- junction between YAl$_{0.5}$Sc$_{0.5}$O$_{3}$ and KTaO$_{3}$, (001) orientation, at the in-plane lattice constant of Na$_{0.5}$Ag$_{0.5}$SbO$_{3}$: an ML model of a dielectric-dependent hybrid+SOC (remark: this method failed a lab check) valence band offset E$_{v}$(first layer) − E$_{v}$(second layer) 0.04 eV
- Y0.5Bi0.5Sc0.5In0.5O3/BaSnO3 on NdGaO3(001): an ML model of a dielectric-dependent hybrid+SOC (remark: this method failed a lab check) valence band offset E$_{v}$(first layer) − E$_{v}$(second layer) 1.81 eV
- junction between NaTaO$_{3}$ and KTa$_{0.5}$Nb$_{0.5}$O$_{3}$, (001) orientation, at the in-plane lattice constant of KNbO$_{3}$: an ML model of a dielectric-dependent hybrid+SOC (remark: this method failed a lab check) valence band offset E$_{v}$(first layer) − E$_{v}$(second layer) -0.08 eV
- junction between CaHfO$_{3}$ and SrSnO$_{3}$, (001) orientation, at the in-plane lattice constant of BaSnO$_{3}$: an ML model of a dielectric-dependent hybrid+SOC (remark: this method failed a lab check) valence band offset E$_{v}$(first layer) − E$_{v}$(second layer) 0.22 eV
- Ca0.5Pb0.5ZrO3/SrSnO3 on Sr0.5Ca0.5Zr0.75Ti0.25O3(001): an ML model of a dielectric-dependent hybrid+SOC (remark: this method failed a lab check) valence band offset E$_{v}$(first layer) − E$_{v}$(second layer) 1.78 eV
- CaZr0.75Sn0.25O3/BaSnO3 on BaZrO3(001): an ML model of a dielectric-dependent hybrid+SOC (remark: this method failed a lab check) valence band offset E$_{v}$(first layer) − E$_{v}$(second layer) -0.03 eV
- junction between BaSnO$_{3}$ and Ba$_{0.5}$Pb$_{0.5}$SnO$_{3}$, (001) orientation, at the in-plane lattice constant of Ba$_{0.5}$Pb$_{0.5}$TiO$_{3}$: an ML model of a dielectric-dependent hybrid+SOC (remark: this method failed a lab check) valence band offset E$_{v}$(first layer) − E$_{v}$(second layer) -0.67 eV
- junction between Sr$_{0.5}$Ca$_{0.5}$HfO$_{3}$ and AgNbO$_{3}$, (001) orientation, at the in-plane lattice constant of BaSnO$_{3}$: an ML model of a dielectric-dependent hybrid+SOC (remark: this method failed a lab check) valence band offset E$_{v}$(first layer) − E$_{v}$(second layer) -1.18 eV
- junction between La$_{0.5}$Bi$_{0.5}$Al$_{0.75}$Sc$_{0.25}$O$_{3}$ and SrSn$_{0.25}$Ti$_{0.75}$O$_{3}$, (001) orientation, at the in-plane lattice constant of SrTiO$_{3}$: an ML model of a dielectric-dependent hybrid+SOC (remark: this method failed a lab check) valence band offset E$_{v}$(first layer) − E$_{v}$(second layer) 0.38 eV
- junction between PbSnO$_{3}$ and LaScO$_{3}$, (001) orientation, at the in-plane lattice constant of SrTiO$_{3}$: an ML model of a dielectric-dependent hybrid+SOC (remark: this method failed a lab check) valence band offset E$_{v}$(first layer) − E$_{v}$(second layer) 0.51 eV
- junction between NaTaO$_{3}$ and LaAlO$_{3}$, (001) orientation, at the in-plane lattice constant of NdGaO$_{3}$: an ML model of a dielectric-dependent hybrid+SOC (remark: this method failed a lab check) valence band offset E$_{v}$(first layer) − E$_{v}$(second layer) -0.34 eV
- β-AlGaO3/β-Al0.75In0.25GaO3 on β-AlGaO3(001): an ML model of a dielectric-dependent hybrid+SOC (remark: this method failed a lab check) valence band offset E$_{v}$(first layer) − E$_{v}$(second layer) -0.15 eV
- junction between Sr$_{0.5}$Pb$_{0.5}$HfO$_{3}$ and LaYO$_{3}$, (001) orientation, at the in-plane lattice constant of Sr$_{0.5}$Pb$_{0.5}$TiO$_{3}$: an ML model of a dielectric-dependent hybrid+SOC (remark: this method failed a lab check) valence band offset E$_{v}$(first layer) − E$_{v}$(second layer) 0.71 eV
- NaTaO3/YScO3 on CaZrO3(001): an ML model of a dielectric-dependent hybrid+SOC (remark: this method failed a lab check) valence band offset E$_{v}$(first layer) − E$_{v}$(second layer) -0.09 eV
- Ba0.5Ca0.5Sn0.5Ti0.5O3/Sr0.5Pb0.5TiO3 on Sr0.5Pb0.5HfO3(001): an ML model of a dielectric-dependent hybrid+SOC (remark: this method failed a lab check) valence band offset E$_{v}$(first layer) − E$_{v}$(second layer) -1.17 eV
- junction between LaScO$_{3}$ and CaSnO$_{3}$, (001) orientation, at the in-plane lattice constant of CaTiO$_{3}$: an ML model of a dielectric-dependent hybrid+SOC (remark: this method failed a lab check) valence band offset E$_{v}$(first layer) − E$_{v}$(second layer) 0.99 eV
- junction between K$_{0.5}$Na$_{0.5}$TaO$_{3}$ and BiScO$_{3}$, (001) orientation, at the in-plane lattice constant of SrTiO$_{3}$: an ML model of a dielectric-dependent hybrid+SOC (remark: this method failed a lab check) valence band offset E$_{v}$(first layer) − E$_{v}$(second layer) -1.14 eV
- junction between β-Al$_{0.75}$In$_{0.5}$Ga$_{0.75}$O$_{3}$ and β-(Al$_{0.125}$Ga$_{0.875}$)$_{2}$O$_{3}$, (010) orientation, at the in-plane lattice constant of β-Al$_{0.5}$Ga$_{1.5}$O$_{3}$: an ML model of a dielectric-dependent hybrid+SOC (remark: this method failed a lab check) valence band offset E$_{v}$(first layer) − E$_{v}$(second layer) 0.06 eV
- junction between SrSn$_{0.75}$Ge$_{0.25}$O$_{3}$ and Ba$_{0.5}$Pb$_{0.5}$TiO$_{3}$, (001) orientation, at the in-plane lattice constant of PbZr$_{0.25}$Hf$_{0.75}$O$_{3}$: an ML model of a dielectric-dependent hybrid+SOC (remark: this method failed a lab check) valence band offset E$_{v}$(first layer) − E$_{v}$(second layer) -1.08 eV
- La0.5Bi0.5Al0.75Sc0.25O3/AgTa0.25Nb0.75O3 on LSAT(001): an ML model of a dielectric-dependent hybrid+SOC (remark: this method failed a lab check) valence band offset E$_{v}$(first layer) − E$_{v}$(second layer) -0.56 eV
- junction between LaInO$_{3}$ and PbZr$_{0.5}$Ti$_{0.5}$O$_{3}$, (001) orientation, at the in-plane lattice constant of NdScO$_{3}$: an ML model of a dielectric-dependent hybrid+SOC (remark: this method failed a lab check) valence band offset E$_{v}$(first layer) − E$_{v}$(second layer) -0.73 eV
- junction between β-(Al$_{0.75}$Ga$_{0.25}$)$_{2}$O$_{3}$ and β-AlIn$_{0.25}$Ga$_{0.75}$O$_{3}$, (001) orientation, at the in-plane lattice constant of β-Al$_{0.5}$Ga$_{1.5}$O$_{3}$: an ML model of a dielectric-dependent hybrid+SOC (remark: this method failed a lab check) valence band offset E$_{v}$(first layer) − E$_{v}$(second layer) -0.18 eV
- junction between PbTiO$_{3}$ and LaAl$_{0.5}$Y$_{0.5}$O$_{3}$, (001) orientation, at the in-plane lattice constant of SrTiO$_{3}$: an ML model of a dielectric-dependent hybrid+SOC (remark: this method failed a lab check) valence band offset E$_{v}$(first layer) − E$_{v}$(second layer) 1.26 eV
- junction between SrSnO$_{3}$ and Ba$_{0.5}$Pb$_{0.5}$TiO$_{3}$, (001) orientation, at the in-plane lattice constant of CaTiO$_{3}$: an ML model of a dielectric-dependent hybrid+SOC (remark: this method failed a lab check) valence band offset E$_{v}$(first layer) − E$_{v}$(second layer) -1.93 eV